Estimates for ideal, clean interfaces

With ML-r2SCAN+rVV10, we obtain for TiRu(100) deposited on ZnAl2Se4(100) (remark: this method failed a lab check: work of separation) an ideal work of separation of 1.75 J m⁻².
Calculations on YPO4(100) deposited on K2PdCl6(111) with ML-r2SCAN+rVV10 yield an ideal work of separation of 0.6 J m⁻².
Calculations on TiRe(110) deposited on Ba3SnO(110) with ML-r2SCAN+rVV10 yield an ideal work of separation of 1.64 J m⁻².
Calculations on P6/mmm ThNi2(10-10) on Pbam Ru5Si3(110) with ML-r2SCAN+rVV10 yield an ideal work of separation of 4.94 J m⁻².